Crystal; Space group; Case; Theory; Remark; Result
glassy Si0.78Ga0.14Zr0.08Ox; -; -; ML-r²SCAN; a learned potential made the glass; static relative permittivity 4.91
MgGa2C2; P3, trigonal; -; ML-r²SCAN; -; formation energy from the elements 0.06 eV per atom
rhombohedral KPrS2(10-14) on top of hexagonal WTe2(0001); -; -; ML-r²SCAN+rVV10 with HSE06 band edges; 4f levels left out; hole barrier from KPrS2 into WTe2 -0.58 eV
Mg6Si3SnGe2P12; R3, rhombohedral; antisite Si on the Ge sublattice (Si(Ge)), at the chemical potential limit most favorable to the defect; ML-r²SCAN with HSE06 band edges; further charges may be stable; midgap formation energy -0.06 eV
Nb2Se3 deposited on Ga2AsSb(001); -; -; ML-r²SCAN; -; specific interface energy γi 0.69 J/m²
Cu2MnGaTe4; I-42m; -; ML-r²SCAN; -; shear modulus G 15.0 GPa
MnRhSn2; Pnma, orthorhombic; -; ML-r²SCAN; -; predicted Eg 0.00 eV
Ca8MgPtRh; C2/m, monoclinic; -; ML-r²SCAN; -; formation energy from the elements -0.32 eV per atom
NbPtSi on BP(001); -; -; ML-r²SCAN; -; specific interface energy γi 1.58 J/m²
ordered Sr0.5Ca0.5Se; P4/nmm, tetragonal; Er dopant on a Ca site (Er(Ca)); ML-DD-RSH-CAM; "further charges may be stable; 4f levels left out"; (+/0) donor level above the valence band 3.53 eV
Y2O2AtBr; C2/m; -; ML-r²SCAN+rVV10; -; predicted Eg 2.86 eV
Ta2Rh3Ni3; Pmmm, orthorhombic; -; ML-r²SCAN; -; plasma frequency 3.56 eV
Ca6TiO8; Fm-3m, cubic; -; ML-HSE06; -; high-frequency dielectric constant ε∞ 3.34
amorphous Ca0.6Ho0.4S1.2 on GaN; -; -; ML-r²SCAN with hybrid band edges; "a learned potential made the glass; this method failed a lab check; 4f levels left out"; conduction band offset (Ca0.6Ho0.4S1.2 minus GaN) 1.04 eV
glassy In-Ga-O (cation ratio In:Ga = 73:27); -; -; ML-r²SCAN+rVV10; a learned potential made the glass; E-modulus 110 GPa
glassy zirconium strontium scandium oxynitride (Zr0.67Sr0.25Sc0.08O1.244N0.311); -; -; ML-r²SCAN; a learned potential made the glass; static relative permittivity 21.0
KLuZnS3(001) surface; Cmcm, orthorhombic; from the bulk band edges; ML-HSE06; -; ionization potential 5.86 eV
YScN2; Pnma, orthorhombic; neutral N vacancy (V(N)), in the nitrogen-rich limit; ML-r²SCAN; -; E_form 3.30 eV
Cs3PtO2; Pnnm, orthorhombic; neutral Pt vacancy (V(Pt)), in the platinum-rich limit; ML-r²SCAN; -; E_form 0.95 eV
LaMn3Sc4O12; Im-3; -; ML-r²SCAN+U+rVV10; -; predicted Eg 2.99 eV
MgSb4S7; P21; -; ML-r²SCAN; -; shear modulus G 13.0 GPa
LuTiO4(100) surface; Pbcm, orthorhombic; -; an ML model of the study of adsorption in HSE06+D4 (starting from r²SCAN's structures); -; NH3 adsorption energy (HSE06+D4) -1.60 eV
Y8Sc7FeO24; P-1; -; ML-r²SCAN0; -; formation energy from the elements -3.82 eV per atom
a-SiO2/a-HfO2 interface with V–P oxide interlayer (cation ratio 75:25); -; -; ML-r²SCAN; "a learned potential made the glass; this method failed a lab check; the HfO2 is largely crystalline"; shift in threshold voltage -0.303 V